Estimates, from a fitted model

ML-estimated Debye θ [K]
Lu2InS2, 226
HfCu2In2P4Se2, 247
V0.83Ta0.17, 318
Al2Au0.32Pt0.68, 298
Zn1.16Cd1.84P2, 251
Pr3TmO6, 363
Co0.1Au0.9, 165
La2W3, 194
Nb1.6Cr1.4, 401
PdCl2O, 186
Ca5Cd4Co12Cu3P16, 381
Bi6Pb5S14, 189
GdMgMn4, 325
GdCd2RuO6, 371
SeIrSb, 311
Mo5P1.3Si1.7 (I4/mcm, No. 140), 412